Estimates for ideal, clean interfaces

| compound | method | remark | work of separation [J/m²] |
|---|---|---|---|
| P63/mmc MgMoN2 (0001) on a P21/m HfS3 (001) substrate | ML-r²SCAN+rVV10 | - | 1.71 |
| Pm-3m ScPt (110) on a P-3m1 TiS2 (0001) substrate | ML-r²SCAN+rVV10 | this method failed a lab check: work of separation | 1.8 |
| P6/mmm LaCu2(10-11) on Pm-3m CsPbCl3(110) | ML-r²SCAN+rVV10 | this method failed a lab check: work of separation | 0.91 |
| Y(0001) on YVO4(110) (zircon structure) | ML-r²SCAN+rVV10 | this method failed a lab check: a work of adhesion's change between two substrates | 2.17 |
| Fm-3m Ir (111) on an I4/mcm Ta2Si (112) substrate | ML-r²SCAN+rVV10 | - | 5.38 |
| P-6m2 MoC (10-10) on a P63/mmc Tc (10-10) substrate | ML-r²SCAN+rVV10 | - | 5.42 |
| Al(111) on CeO2(110) (fluorite structure) | ML-r²SCAN+rVV10 | this method failed a lab check: a work of adhesion's change between two substrates | 1.89 |
| Pnma IrGe (011) on a P63/mmc Tm (0001) substrate | ML-r²SCAN+rVV10 | - | 4.09 |
| P4/mmm MnGa (001) on a Pnma SrRuO3 (010) substrate | ML-r²SCAN+rVV10 | - | 4.99 |
| Sc (0001) on Fe2P-structured Pd2Si (10−11) | ML-r²SCAN+rVV10 | this method has passed no lab check, and failed one on pairs that react | 3.68 |
| P4/nmm TaMoN(001) on P63/mmc Tc(0001) | ML-r²SCAN+rVV10 | - | 2.86 |
| Pm-3m YZn (100) on a Pm-3m ScRh3 (110) substrate | ML-r²SCAN+rVV10 | - | 4.24 |